None of the values below was calculated or measured; each is a machine-learned estimate of what the named method would yield. Some random noise has been added.

For the work of separation of the interface between NiAl(110) and Ta2C(01-12) (anti-CdI2 structure) containing 13.3 atoms of Mg per square nanometre (remark: this method has passed no lab check, and failed one on pairs that react), estimated r2SCAN+rVV10 yields 2.4 J/m2.
In this work, the interfacial segregation energy (energy at the preferred interface site, taking the semiconductor interior as zero) for the Mo interstitial at the interface that SiGe(001) forms with Nb5Si3 (relaxed from COD 1528784) (remark: an idealized interface) at the estimated r2SCAN level is about -2.90 eV.
Next is P at a site normally held by Si at the interface between Ca2N and Si(111) (remark: an idealized interface), where estimated r2SCAN puts the interfacial segregation energy (energy at the preferred interface site, taking the semiconductor interior as zero) at about -1.6 eV.
Estimated r2SCAN dopant segregation energy for Zr2Si (relaxed from COD 2310931) on Ge(111) with a single Mo interstitial at the interface (remark: an idealized interface): -3.4 eV.
Within estimated HSE06, the pair binding strength (energy by which the neutral pair lies below its separate neutral constituents) for Zn on a host lattice site and the Ag interstitial side by side in Ge comes to 1.30 eV.
The entry for Au(111)/Nb-ended aluminium diboride-type NbB2(0001) with 8.0 Ti atoms per square nanometre between film and substrate (remark: this method has passed no lab check, and failed one on pairs that react) records the estimated r2SCAN+rVV10 relaxed work of adhesion as 4.43 J/m².
The estimated r2SCAN+rVV10 result for the relaxed adhesion energy (work per area to split the interface, minimized over which surface keeps the impurity) of the Bi(0001)/Mo-ended rhombohedral MoB2-type MoB2(0001) boundary decorated with 11.2 atoms/nm² of Cr (remark: this method has passed no lab check, and failed one on pairs that react) is about 2.40 J/m2.
Checked the estimated HSE06 binding energy (cost of moving the two defects far apart, all species neutral) for a single Te atom replacing Se directly beside the O adatom in monolayer WSe2 and got 0.3 eV.
Density functional theory with estimated HSE06 puts the pair binding energy for a single Li interstitial and a single S atom replacing O on neighbouring sites in α-Al2O3 (remark: all defects neutral) at about -0.5 eV.
Note on Te on the S sublattice adjacent to Br at a site normally held by S in WS2 (P63/mmc): neutral-state binding energy with estimated HSE06 is about 0.1 eV.
Estimated HSE06 complex binding energy (sum of the two neutral formation energies minus that of the neutral pair) for a defect pair in SrTiO3 with P on the O sublattice next to interstitial Cl: 2.26 eV.
The estimated r2SCAN+rVV10 work of separation (relaxed separated slabs minus the joined interface, per unit area, with the impurity on its preferred side) for the Pt(111)/rock salt-type MgO(110) boundary decorated with 11.5 atoms/nm² of N (remark: this method failed a lab check: a work of adhesion's change between two substrates) is 0.4 J/m2.
For reference, the estimated HSE06 defect-pair binding energy for the first-neighbour pair formed by Na at an interstitial site and one Y atom in place of a host W atom in bulk 2H-WS2 (remark: all defects neutral) is about 1.41 eV.
The predicted dopant segregation energy for interstitial Ni where Y (hcp) meets Si(110) (remark: an idealized interface), using estimated r2SCAN, is about -1.3 eV.
Checked the estimated HSE06 pair binding strength (energy by which the neutral pair lies below its separate neutral constituents) for the vanadium interstitial next to C at an interstitial site in SnO2 (P42/mnm) and got 2.5 eV.
The value we adopt for the estimated r2SCAN+rVV10 relaxed separation energy per unit area of an overlayer of Pd(111) on PdCoO2(01-12) (delafossite structure) with a sheet density of 1.4e15 Al atoms per cm² at the buried interface (remark: this method has passed no lab check, and failed one on pairs that react) is 3.3 J/m2.
